Output of a DFT surrogate for real and hypothetical materials

When triclinic B6 Co5 Cu1 Ir15 Sr6 Y3 [P1] is calculated with ML-DFT (r2SCAN), the highest plasma frequency is 2.27 eV.

When trigonal Ag2 Cl9 Hg1 K3 [P3m1] is calculated with ML-r2SCAN+rVV10, the highest plasma frequency is 2.05 eV.

We ran ML-DFT (r2SCAN) on Cr2MnAu9 [P4/mmm] and found that its highest plasma frequency is 5.34 eV.

When tetragonal Ba1 In12 Ru4 Sr7 [P4/mmm] is calculated with ML-DFT (r2SCAN), the highest plasma frequency is 2.79 eV.

When Sc2TaRh5C2 [P4/mbm] is calculated with ML-DFT (r2SCAN), the highest plasma frequency is 5.65 eV.

We ran ML-DFT (r2SCAN) on tetragonal In5 Ni4 Pt1 [P4/mmm] and found that its highest plasma frequency is 6.50 eV.

When hexagonal Hf1 Ni2 Sb1 [P6_3/mmc] is calculated with ML-DFT (r2SCAN), the highest plasma frequency is 3.88 eV.

We ran ML-DFT (r2SCAN) on LaYNi4Ge2 [P-6m2] and found that its highest plasma frequency is 5.49 eV.

We ran ML-DFT (r2SCAN) on rhombohedral Al1 Ge3 Y2 Zn3 Zr1 [R-3m] and found that its highest plasma frequency is 3.82 eV.

When tetragonal La2 Mg1 Pd4 Sn3 [P-4m2] is calculated with ML-DFT (r2SCAN), the highest plasma frequency is 4.39 eV.

We ran ML-DFT (r2SCAN) on orthorhombic Co2 Cu3 Te1 [Cmmm] and found that its highest plasma frequency is 3.97 eV.

When orthorhombic Ag8 Au1 [Immm] is calculated with ML-DFT (r2SCAN), the highest plasma frequency is 8.46 eV.

We ran ML-DFT (r2SCAN) on MgGaIr [Pnma] and found that its highest plasma frequency is 5.47 eV.

When orthorhombic Pd5 Sc1 [Cmmm] is calculated with ML-DFT (r2SCAN), the highest plasma frequency is 4.80 eV.

We ran ML-DFT (r2SCAN) on monoclinic B4 La2 Pd5 [C2/m] and found that its highest plasma frequency is 3.48 eV.

When Ag5Cd6As [Immm] is calculated with ML-DFT (r2SCAN), the highest plasma frequency is 5.73 eV.

When monoclinic Ge2 La6 Sn1 Te3 [C2/m] is calculated with ML-r2SCAN+rVV10, the highest plasma frequency is 1.12 eV.

We ran ML-DFT (r2SCAN) on Mg8RuBi2 [Immm] and found that its highest plasma frequency is 3.83 eV.

We ran ML-DFT (r2SCAN) on trigonal Au6 La2 Zn1 [P-3m1] and found that its highest plasma frequency is 4.81 eV.

We ran ML-DFT (r2SCAN) on Ca3Al2 [Immm] and found that its highest plasma frequency is 4.20 eV.

When hexagonal Ga3 Nb2 Ru1 [P6_3/mmc] is calculated with ML-DFT (r2SCAN), the highest plasma frequency is 3.44 eV.

We ran ML-DFT (r2SCAN) on tetragonal In1 Pd9 Sn2 [P4/mmm] and found that its highest plasma frequency is 3.75 eV.

When orthorhombic B4 Pd1 Y1 [Cmcm] is calculated with ML-DFT (r2SCAN), the highest plasma frequency is 3.81 eV.

When LaPd4Ag2 [I4/mmm] is calculated with ML-DFT (r2SCAN), the highest plasma frequency is 4.28 eV.

When tetragonal Ga1 In4 Zn15 [P4/mmm] is calculated with ML-DFT (r2SCAN), the highest plasma frequency is 9.60 eV.

We ran ML-r2SCAN+rVV10 on monoclinic In1 Sn5 Te6 [C2/m] and found that its highest plasma frequency is 3.18 eV.

We ran ML-DFT (r2SCAN) on hexagonal Co1 Li3 Sn3 Zn2 [P-62m] and found that its highest plasma frequency is 3.91 eV.

We ran ML-DFT (r2SCAN) on orthorhombic Ca1 Ge6 Y1 [Amm2] and found that its highest plasma frequency is 6.45 eV.

When rhombohedral As8 Hf3 Th3 Ti2 [R3m] is calculated with ML-DFT (r2SCAN), the highest plasma frequency is 3.01 eV.

When ZnIn2Sn [P4/mmm] is calculated with ML-DFT (r2SCAN), the highest plasma frequency is 9.78 eV.

We ran ML-DFT (r2SCAN) on tetragonal Ag3 Ba2 O2 [I4/m] and found that its highest plasma frequency is 3.83 eV.

When NiRh2Cu [Pmmm] is calculated with ML-DFT (r2SCAN), the highest plasma frequency is 6.28 eV.